Output of a DFT surrogate for known or invented materials (not first-principles results)

According to ML-r2SCAN+rVV10, Fr$_4$K$_2$Zr$_3$P$_6$ [C2/m, #12] has an effective hole mass of 1.03 m_e.
According to ML-r²SCAN, Mg$_3$U$_2$Hg$_2$N$_4$O$_5$ [P4/mmm, #123] has an estimated energy band gap of 0.89 eV.
At the ML-HSE level, an Al atom occupying a Mg lattice site in CuMgAsO$_4$ [Cmcm, #63] (remark: further charges may be stable) shows an ε(+1/0) − E$_v$ of 2.17 eV.
According to ML-r2SCAN+rVV10, the TaN(100)/1L-PbI$_2$ contact has an unrelaxed separation energy per unit area of 1.66 J/m2.
According to ML-HSE, LaPN2 [C2/c] has an ion-clamped dielectric constant of 5.35.
According to ML-r2SCAN with HSE06 band edges, Br on O's site in GaAlO3 [R32] (remark: further charges may be stable) has an ε(+1/0) − E$_v$ of 5.63 eV.
According to ML-r²SCAN, the (101) surface plane of Ba$_2$Sr$_4$In$_{24}$Ir$_3$ [P4/mmm, #123] has a surface energy per unit area of 0.70 J/m2.
According to ML-r2SCAN+rVV10, a-ZnO-SnO$_2$-SiO$_2$-HfO$_2$ (25 mol% SnO$_2$, 6 mol% SiO$_2$ and 4 mol% HfO$_2$, balance ZnO) (remark: a learned potential made the glass) has an energy of formation ΔE$_f$ of -1.84 eV per atom.
According to ML-r2SCAN+rVV10, rhombohedral BaNiF$_6$(10$\bar{1}$0) grown on orthorhombic AuSn$_4$(010) (remark: this method failed a lab check) has a work of separation per unit area of 1.60 J/m2.
According to ML-r²SCAN, the (0001) surface plane of D019 Mg$_3$Al has a WF of 3.74 eV.
At the ML-r2SCAN+rVV10 level, the (211) surface plane of PrCuIn$_4$ [Pmma, #51] shows a WF of 4.05 eV.
According to ML-r2SCAN+rVV10, monolayer HfSe2 on IrTe2 has an unrelaxed separation energy per unit area of 0.28 J/m2.